Rough figures, taken from calculations and perturbed at random

Q: What does approximate HSE06 give for the Lu_Hf-Sn_Hf pair in monoclinic HfO2 (space group P21/c)?
A: The charge-conserving binding energy for Lu_Hf(+1) + Sn_Hf(0) → Lu_Hf–Sn_Hf(+1) is 0.23 eV.